Surrogate-model predictions for known or invented materials (not first-principles results)

Within ML-r2SCAN+rVV10 with HSE06 band edges, the NiAl(110)–B-type pentoxide-type Nb2O5(100) interface is found to have a Schottky barrier to the conduction band of 0.36 eV.